Rough figures, taken from calculations and perturbed at random

Within approximate HSE06, Hf on Al's site next to interstitial H in theta-Al2O3 [C2/m] is found to have a binding energy (positive if they attract) (Hf_Al(0) + H_i(-1) → Hf_Al–H_i(-1)) of 0.61 eV.
The vacancy-B pair (VSi–BC) in 4H-silicon carbide was studied in approximate HSE06 (remark: B_C–v_Si can rearrange into a lower defect; v_Si can rearrange into a lower defect), where its binding energy (positive if they attract) (B_C(+1) + v_Si(0) + 2 h⁺ → B_C–v_Si(+3)) equals 2.39 eV.
The Cu-C pair (Cu_i–C_O) in alpha-quartz silica was studied in approximate HSE06 (remark: the host may rearrange around C_O–Cu_i(-3); C_O–Cu_i(-3) may not be converged; the host may rearrange around Cu_i(-1)), where its binding energy (positive if they attract) (C_O(-2) + Cu_i(-1) → C_O–Cu_i(-3)) equals 0.31 eV.
The H-Ta pair (H_i–Ta_Hf) in hafnium oxide [No. 29] was studied in approximate HSE06, where its binding energy (positive if they attract) (Ta_Hf(+1) + H_i(+1) → Ta_Hf–H_i(+2)) equals -0.26 eV.
Within approximate HSE06, Mn on Ga's site next to Si on Ga's site in wurtzite GaN [P63mc] is found to have a binding energy (positive if they attract) (between neutral defects) of 2.33 eV.